HfNi2Si2 in contact with AlGaN2(0001) by ML-r²SCAN -> interfacial energy per unit area (γ_int) 0.37 J/m²
ErAs in contact with AlGaAs2(110) by ML-r²SCAN -> interfacial energy per unit area (γ_int) 0.83 J/m²
Nb on AlGaSb2(001) by ML-r²SCAN -> interfacial energy per unit area (γ_int) 0.49 J/m²
Mo3Ga on c-BN(110) by ML-r²SCAN -> interfacial energy per unit area (γ_int) 4.03 J/m²